Task: estimate the ML-r2SCAN with HSE06 band edges result for PtSb on Si(001), with segregated Ir (remark: this method failed a lab check).
Answer: Schottky barrier to the conduction band 0.71 eV

Q: What does ML-r2SCAN with HSE06 band edges give for ScAg on 4H-SiC(0001) (remark: this method failed a lab check)?
A: The Schottky barrier to the conduction band is 1.40 eV.

Task: estimate the ML-r2SCAN with HSE06 band edges result for a MgGa$_2$/In$_2$AsP(110) Schottky junction (remark: this method failed a lab check).
Answer: Schottky barrier to the conduction band -0.13 eV

Q: What does ML-r2SCAN with HSE06 band edges give for a Ni$_3$B/6H-SiC(0001) Schottky junction (remark: this method failed a lab check)?
A: The Schottky barrier to the conduction band is 1.16 eV.

Q: What does ML-r2SCAN with HSE06 band edges give for a EuSi$_2$/c-BN(001) Schottky junction (remark: this method failed a lab check)?
A: The Schottky barrier to the conduction band is 3.04 eV.

Task: estimate the ML-r2SCAN with HSE06 band edges result for a Ti$_2$AlN/ZnSe(001) Schottky junction (remark: this method failed a lab check).
Answer: Schottky barrier to the conduction band 0.80 eV

Q: What does ML-r2SCAN with HSE06 band edges give for LaCu2 on Si(110), with segregated F (remark: this method failed a lab check)?
A: The Schottky barrier to the conduction band is 0.46 eV.

Q: What does ML-r2SCAN with HSE06 band edges give for an Yb$_3$Si$_5$/GaN(10-10) Schottky junction (remark: this method failed a lab check)?
A: The Schottky barrier to the conduction band is 0.84 eV.

Task: estimate the ML-r2SCAN with HSE06 band edges result for a Zr$_2$Ni/InGaAs$_2$(001) Schottky junction (remark: this method failed a lab check).
Answer: Schottky barrier to the conduction band -0.14 eV

Task: estimate the ML-r2SCAN with HSE06 band edges result for a LaSn$_3$/diamond(110) Schottky junction (remark: this method failed a lab check).
Answer: Schottky barrier to the conduction band 4.09 eV

Q: What does ML-r2SCAN with HSE06 band edges give for a VRh/Ge(110) Schottky junction (remark: this method failed a lab check)?
A: The Schottky barrier to the conduction band is 0.59 eV.

Task: estimate the ML-r2SCAN with HSE06 band edges result for Ni on CdTe(001) (remark: this method failed a lab check).
Answer: Schottky barrier to the conduction band 0.49 eV

Task: estimate the ML-r2SCAN with HSE06 band edges result for a ZrGe/β-Ga$_2$O$_3$(100) Schottky junction (remark: this method failed a lab check).
Answer: Schottky barrier to the conduction band 0.16 eV

Task: estimate the ML-r2SCAN with HSE06 band edges result for a Ca$_5$Ge$_3$/AlN(000-1) Schottky junction (remark: this method failed a lab check).
Answer: Schottky barrier to the conduction band 3.02 eV

Q: What does ML-r2SCAN with HSE06 band edges give for ScH2 on InAs(001) (remark: this method failed a lab check)?
A: The Schottky barrier to the conduction band is -0.57 eV.

Task: estimate the ML-r2SCAN with HSE06 band edges result for a WRh$_3$/Si(100) Schottky junction, with interfacial Ga (remark: this method failed a lab check).
Answer: Schottky barrier to the conduction band 0.65 eV